Estimates from a network trained on simulations for materials that may not exist (not first-principles results):

We ran ML-r²SCAN on the (111) facet of VO₂(OH)·H₂O in No. 7 and found that its γ_surf is 0.36 J/m2.